# Learned estimates of DFT results for known or invented materials (not calculations)

When Ga3InAl2La2O12 (P3m1) is calculated with ML-DD-r²SCANH with spin-orbit coupling, the excess of the least direct gap over the band gap by DD-r2SCANH is 0.033 eV. When SbLaAs4 (P2/m) is calculated with ML-r2SCAN meta-GGA, the volume is 26.1 Å³/atom.